Estimates only: a machine-learned model predicted what each named method would give, and no value below is a calculation or measurement. Some random noise has been added.

When the interface between Ag(111) and CaMoO4(112) (scheelite structure) containing 0.93 ML of B (remark: not checked against measurements) is treated with ML-predicted r2SCAN, the relaxed work of separation (cost per unit area of detaching the film, with the impurity on the more favourable face) is 0.7 J/m2.
Note that the ML-predicted r2SCAN+rVV10 relaxed separation work for a film of W(110) on Co2Si-type Ni2Si(210) with 7.3e14 atoms/cm² of H at the interface (remark: this method has passed no lab check, and failed one on pairs that react) is 3.32 J/m2.
Within ML-predicted r2SCAN+rVV10, the work of separation for the Zn(0001)-on-V-ended V3Si(111) (A15 structure) interface carrying Ti at a coverage of 0.36 ML (remark: this method has passed no lab check, and failed one on pairs that react) comes to about 3.06 J/m².
Property: relaxed separation work (lower of the values for leaving the impurity on the film or on the substrate); system: the Pb(001)/TaN-ended ε-TaN-type TaN(11-21) interface with N at 1.00 monolayer coverage (remark: this method has passed no lab check, and failed one on pairs that react); ML-predicted r2SCAN+rVV10 value: 0.90 J/m2.
For the work of separation (relaxed separated slabs minus the joined interface, per unit area, with the impurity on its preferred side) of TaN-ended tungsten carbide-type TaN(10-11) covered first with 1/4 ML of O and then with Pd(001) (remark: not checked against measurements), ML-predicted r2SCAN yields 1.6 J/m2.
In this work, the work of separation (relaxed, with the impurity staying on whichever surface gives the lower energy) for the Nb(110)/rock salt-type LiF(110) interface with 1/4 ML of Cl (remark: not checked against measurements) at the ML-predicted r2SCAN level is 0.2 J/m2.
Our ML-predicted r2SCAN+rVV10 estimate of the relaxed work of adhesion for the Cr(110)/SiO2(101) (α-cristobalite structure) stack with 7.3 F atoms per square nanometre between the layers (remark: this method failed a lab check: a work of adhesion's change between two substrates) is about 0.4 J/m².
Note that the ML-predicted r2SCAN relaxed work of separation (cost per unit area of detaching the film, with the impurity on the more favourable face) for the Ag(111)-on-TiN(001) (rock salt structure) interface carrying an amount of C equivalent to 0.50 ML (remark: not checked against measurements) is about 0.97 J/m2.
Turning to Zr-ended ZrB2(0001) (aluminium diboride structure) coated with Ba(110), with O at a coverage of 1.50 ML at the boundary (remark: not checked against measurements), the ML-predicted r2SCAN film-substrate work of separation (including relaxation, with the impurity remaining on the surface where it is more stable) amounts to 1.29 J/m².
The relaxed separation work for an interface holding S at 1/4 monolayer coverage between Hf(0001) and LiCl(001) (rock salt structure) (remark: not checked against measurements), according to ML-predicted r2SCAN, is 0.34 J/m².
If you need the work of separation after relaxation for the Cu(001)/Mo2C(111) (ζ-Fe2N structure) interface after the addition of O at a dose of 6.1e14 cm^-2 (remark: this method has passed no lab check, and failed one on pairs that react), ML-predicted r2SCAN+rVV10 gives about 1.9 J/m².
